Surrogate-model predictions

- monoclinic HfO2 (space group P21/c), C on Hf's site next to Re on Hf's site: ML-HSE06 (remark: shallow levels aren't counted) transition level below conduction band (0/-1) 1.83 eV
- 4H-SiC, chlorine–sulfur defect pair (Cl_C–S_C): ML-estimated HSE06 (remark: shallow levels aren't counted) transition level above valence band (+4/+3) 1.08 eV